# Approximate values from a learned model (not first-principles results)

ML-HSE06+SOC run on Al0.125Ga0.875As0.5625Sb0.4375/In0.6875Ga0.3125As0.625Sb0.375 interface (substrate: InP(110)) (remark: this method failed a lab check) finished: conduction band offset of In0.6875Ga0.3125As0.625Sb0.375 with respect to Al0.125Ga0.875As0.5625Sb0.4375 = -0.33 eV
ML-HSE06+SOC run on InP0.625As0.375/Mg0.875Cd0.125S interface (substrate: GaAs(001)) (remark: this method failed a lab check) finished: conduction band offset of Cd0.125Mg0.875S with respect to InAs0.375P0.625 = 0.78 eV
ML-HSE06+SOC run on In0.3125Al0.6875As/In0.75Al0.0625Ga0.1875N0.8125Sb0.1875 on InP0.875Sb0.125(001) (remark: this method failed a lab check) finished: conduction band offset of In0.75Al0.0625Ga0.1875N0.8125Sb0.1875 with respect to In0.3125Al0.6875As = -0.88 eV
ML-HSE06+SOC run on InP/In0.5Al0.125Ga0.375As0.125Sb0.875 on AlSb(001) (remark: this method failed a lab check) finished: conduction band offset of In0.5Al0.125Ga0.375As0.125Sb0.875 with respect to InP = 0.33 eV
ML-HSE06+SOC run on AlAs0.5Sb0.5/Hg0.25Zn0.25Cd0.0625Mg0.4375Se on In0.875Al0.125P(001) (remark: this method failed a lab check) finished: conduction band offset of Hg0.25Zn0.25Cd0.0625Mg0.4375Se with respect to AlAs0.5Sb0.5 = -0.78 eV
ML-HSE06+SOC run on In0.5625Al0.4375As0.75Sb0.25/In0.3125Ga0.6875As0.3125Sb0.6875 on InP(001) (remark: this method failed a lab check) finished: conduction band offset of In0.3125Ga0.6875As0.3125Sb0.6875 with respect to In0.5625Al0.4375As0.75Sb0.25 = -0.03 eV
ML-HSE06+SOC run on In0.0625Al0.625Ga0.3125N/Ga0.8125In0.1875N interface (substrate: Al0.47Ga0.53N(10−10)) (remark: this method failed a lab check) finished: conduction band offset of In0.1875Ga0.8125N with respect to In0.0625Al0.625Ga0.3125N = -0.94 eV
ML-HSE06+SOC run on Al0.9375Ga0.0625As0.1875Sb0.8125/GaSb interface (substrate: InP(001)) (remark: this method failed a lab check) finished: conduction band offset of GaSb with respect to Al0.9375Ga0.0625As0.1875Sb0.8125 = 0.04 eV